Surrogate-model predictions

surrogate hybrid DFT (HSE06) predicts that the Ni_C-S_C complex in 4H-SiC (remark: shallow levels aren't counted) has a transition level above valence band (+1/0) of 1.87 eV.

surrogate hybrid DFT (HSE06) gives the Si_Hf-Li_i complex in o-HfO2 (Pca2_1, no. 29) (remark: shallow levels aren't counted) a transition level below conduction band (+2/+1) of 5.39 eV.